According to ML-r²SCAN, Ca3Mg2Cu2P4 (P-3m1) has an average phonon wavenumber of 211 cm-1. According to ML-r²SCAN, Mo3Sn (Pm-3n) has an average phonon wavenumber of 183 cm-1. At the ML-r²SCAN+rVV10 level, MgZn2Sb2 (Pnma) shows an average phonon wavenumber of 128 cm-1. According to ML-r²SCAN, YAgOS (P4/nmm) has an average phonon wavenumber of 220 cm-1. At the ML-r²SCAN+rVV10 level, HFTeO5 (P2_1/c) shows an average phonon wavenumber of 572 cm-1. According to ML-r²SCAN, HgB2O4 (I-4) has an average phonon wavenumber of 561 cm-1. According to ML-r²SCAN, CaCeN2 (P6_3/mmc) has an average phonon wavenumber of 264 cm-1. According to ML-r²SCAN, Li2Al2SiO6 (C222) has an average phonon wavenumber of 489 cm-1. According to ML-r²SCAN+U, MgSrFe4O8 (C2/m) has an average phonon wavenumber of 355 cm-1. At the ML-r²SCAN level, SrCuF4 (I4/mcm) shows an average phonon wavenumber of 246 cm-1. According to ML-r²SCAN, Mg2Pb3O8 (C2/m) has an average phonon wavenumber of 328 cm-1. At the ML-r²SCAN+rVV10 level, SnBiAs2HO8 (Cc) shows an average phonon wavenumber of 472 cm-1. According to ML-r²SCAN+rVV10, MgIn2Te4 (I-42m) has an average phonon wavenumber of 122 cm-1. According to ML-r²SCAN, PtOsO4 (I41md) has an average phonon wavenumber of 408 cm-1. At the ML-r²SCAN+U level, Tl2V2O7 (P2_1/c) shows an average phonon wavenumber of 341 cm-1. At the ML-r²SCAN+U level, La2NiCoO6 (R-3) shows an average phonon wavenumber of 313 cm-1. According to ML-r²SCAN, SrCoN3 (C2/m) has an average phonon wavenumber of 416 cm-1. According to ML-r²SCAN, Ba4Mg2ZrPa2O13 (I41/acd) has an average phonon wavenumber of 283 cm-1. At the ML-r²SCAN+rVV10 level, BaTaAs (P213) shows an average phonon wavenumber of 128 cm-1. According to ML-r²SCAN, Cr (Pm-3n) has an average phonon wavenumber of 254 cm-1. At the ML-r²SCAN+rVV10 level, K2ZnSiS2O2 (Fddd) shows an average phonon wavenumber of 285 cm-1. At the ML-r²SCAN+U level, Bi2MgSnO6 (R3) shows an average phonon wavenumber of 308 cm-1. At the ML-r²SCAN level, Ba2NiO3 (P-3m1) shows an average phonon wavenumber of 227 cm-1. At the ML-r²SCAN+rVV10 level, Cd2Sn2AsP3 (C2) shows an average phonon wavenumber of 186 cm-1. According to ML-r²SCAN, Sr2RuO4 (I4/mmm) has an average phonon wavenumber of 285 cm-1. According to ML-r²SCAN, Pb2HgO2I2 (C2/m) has an average phonon wavenumber of 148 cm-1. According to ML-r²SCAN+rVV10, CrW2Se2S2O2 (P2_1/m) has an average phonon wavenumber of 277 cm-1. At the ML-r²SCAN level, LiTcO4 (I4_1/a) shows an average phonon wavenumber of 400 cm-1. At the ML-r²SCAN level, Sr2LuAlS5 (Cmc2_1) shows an average phonon wavenumber of 203 cm-1. At the ML-r²SCAN+rVV10 level, Ta2NbO6F3 (Cc) shows an average phonon wavenumber of 345 cm-1. According to ML-r²SCAN, Tb3Au3Sb4 (I-43d) has an average phonon wavenumber of 102 cm-1. According to ML-r²SCAN, MnCo2 (Fd-3m) has an average phonon wavenumber of 199 cm-1.